| Formula | Symmetry | Functional | Estimated band gap [eV] |
|---|---|---|---|
| Ba₅Sn₂Sb₆ | Pbam | ML-G0W0 with spin-orbit coupling | 0.44 |
| Mg₃UV₅H₇O₁₆ | Cc | ML-HSE06 | 2.32 |